{"compound": "calcium copper chromium oxide (Ca2CuCrO6)", "space_group": "P2_1/c, No. 14", "method": "ML-DFT-r2SCAN", "predicted E_g (with SOC) [eV]": 0.18}
{"compound": "ordered Ga0.5Sc0.5N", "space_group": "P-4m2, No. 115", "method": "ML-GW (G0W0 from r2SCAN)", "predicted E_g (with SOC) [eV]": 3.66}
{"compound": "La8ZnAs3Te4", "space_group": "R-3m, No. 166", "method": "ML-r2SCAN+rVV10", "ε″ (interband, 1 eV)": 13.9}
{"compound": "rubidium zinc scandium fluoride (RbZnScF6)", "space_group": "Imma, No. 74", "method": "ML-DFT-r2SCAN", "VB1–VB2 splitting [eV]": 0.450}
{"compound": "HoBi2O4Br", "space_group": "P4/mmm, No. 123", "method": "ML-r2SCAN shifted to the HSE06 gap", "birefringence Δn at long wavelengths": 0.087}
{"compound": "Co-Ir-Ga compound Co3IrGa4", "space_group": "I4/mmm, No. 139", "method": "ML-DFT-r2SCAN", "lightness (L*)": 75.1}
{"compound": "Cd(NH3)2F2", "space_group": "C2/m, No. 12", "method": "ML-DFT-r2SCAN", "elastic modulus [GPa]": 28.8}
{"compound": "Y2MgCr4Si8Ni9", "space_group": "P31m, No. 157", "method": "ML-DFT-r2SCAN", "absorptance averaged over the solar spectrum in the opaque limit [%]": 47.3}
{"compound": "Mg-Pd-Ga compound Mg2Pd3Ga2", "space_group": "R-3m, No. 166", "method": "ML-DFT-r2SCAN", "elastic modulus [GPa]": 108}
{"compound": "TaOI2", "space_group": "C2, No. 5", "method": "ML-r2SCAN and r2SCAN+rVV10", "phonon contribution to the static permittivity": 8.4}
{"compound": "calcium niobium platinum sulfide (Ca5Nb5Pt6S3)", "space_group": "Cmc2_1, No. 36", "method": "ML-DFT-r2SCAN", "density of states at the Fermi energy [per eV per atom]": 0.433}
{"compound": "Ta2Pd3Se8", "space_group": "Pbam", "system": "W on Ta's site", "method": "ML-r2SCAN with HSE06 band edges", "remark": "further charges may be stable", "(+/0) level's depth below the conduction band minimum [eV]": 0.23}